Calculated results with some random noise added

- CuAu-I ordered As2GaIn in P-4m2, Be substituting for Ga paired with interstitial H, ordered arrangement of the alloy atoms: approximate DFT-HSE06 binding energy for Fermi level at the conduction band minimum (energy released on pairing) 0.86 eV
- sinoite (disilicon dinitride oxide), B substituting for Si paired with a N antisite on the O site: approximate DFT-HSE06 binding energy for B_Si× + N_O• → (B_Si–N_O)• (energy released on pairing) 1.18 eV
- 4H-silicon carbide, Ge substituting for Si paired with a missing C atom: approximate DFT-HSE06 binding energy for neutral defects (energy released on pairing) 1.08 eV
- wurtzite GaN in P63mc, Mn on Ga's site next to S on N's site: approximate DFT-HSE06 binding energy for Mn_Ga′ + S_N• → (Mn_Ga–S_N)× (energy released on pairing) 0.44 eV
- cadmium telluride (CdTe), Cl substituting for Te paired with In substituting for Cd: approximate DFT-HSE06 binding energy for Cl_Te• + In_Cd• → (Cl_Te–In_Cd)•• (energy released on pairing) -0.49 eV
- silicon (Si), substitutional Zn paired with interstitial Cr: approximate DFT-HSE06 binding energy for Zn_Si× + Cr_i• → (Zn_Si–Cr_i)• (energy released on pairing) 1.03 eV
- wurtzite AlN in P63mc, Be on Al's site next to Zn on Al's site: approximate DFT-HSE06 binding energy for Be_Al× + Zn_Al• → (Be_Al–Zn_Al)• (energy released on pairing) 0.4 eV
- gallium arsenide (GaAs), Mg substituting for Ga paired with O substituting for As: approximate DFT-HSE06 binding energy for neutral defects (energy released on pairing) 2.16 eV